Estimated by a model fitted to DFT

Q: What does ML-estimated HSE06 give for a nearest-neighbor pair of a Mn atom occupying a Ga site and Fe on the Ga site in wurtzite GaN (remark: shallow levels aren't counted)?
A: The transition level above valence band (+1/0) is 0.92 eV.

Task: estimate the ML-predicted HSE06 result for a complex of Be occupying one C site and Li at an interstitial site at nearest-neighbour separation in 3C-SiC (space group F-43m).
Answer: fixed-charge binding energy for Be_C(0) + Li_i(+1) → Be_C–Li_i(+1) 0.85 eV

Q: What does ML-HSE06 give for the nearest-neighbour pair of one As atom in place of a host O atom and S on the O sublattice in alpha-quartz SiO2 (space group P3221)?
A: The energy released by the reaction As_O(0) + S_O(0) → As_O–S_O(0) is 0.67 eV.

Task: estimate the surrogate HSE06 result for the Ta-on-Zr substitution immediately neighbouring one W atom in place of a host Zr atom in monoclinic ZrO2 (remark: shallow levels aren't counted).
Answer: transition level above valence band (-1/-2) 5.21 eV

Task: estimate the surrogate HSE06 result for the nearest-neighbour pair of the Al-on-Ga substitution and N substituting for O in β-Ga2O3 (remark: shallow levels aren't counted).
Answer: transition level below conduction band (+2/+1) 3.13 eV

Task: estimate the surrogate HSE06 result for Se at an O site beside a C_O substitution in alpha-Al2O3.
Answer: complex binding energy, C_O(0) + Se_O(0) → C_O–Se_O(0) 1.3 eV

Q: What does ML-predicted HSE06 give for a F atom occupying an O site beside a Cd_Sn substitution in tetragonal rutile SnO2?
A: The fixed-charge binding energy for Cd_Sn(0) + F_O(+1) → Cd_Sn–F_O(+1) is 0.71 eV.

Task: estimate the ML-estimated HSE06 result for the interstitial As atom carrying total charge +3 in polar orthorhombic HfO2.
Answer: diffusion barrier 2.17 eV

Q: What does estimated HSE06 give for P at a site normally held by Ga and S substituting for As side by side in ZB GaAs?
A: The binding energy (positive if they attract) (P_Ga(0) + S_As(+1) → P_Ga–S_As(+1)) is 0.84 eV.

Task: estimate the ML-estimated HSE06 result for the nearest-neighbour pair of an interstitial Cu atom and substitutional As on the Si site in silicon.
Answer: stabilization energy of the pair in As_Si(+1) + Cu_i(0) + e⁻ → As_Si–Cu_i(0) 0.43 eV

Task: estimate the ML-r2SCAN result for Br migration by the vacancy mechanism in GaP (space group F-43m) (zinc-blende, on P's site, paired with a vacancy of P, charge +1).
Answer: migration barrier 2.81 eV

Task: estimate the estimated HSE06 result for an Al atom occupying a Si site next to an Al atom occupying a Si site in beta-Si3N4 (space group P63/m).
Answer: energy lowering upon pairing, Al_Si(-1) + Al_Si(-1) → Al_Si–Al_Si(-2) -0.75 eV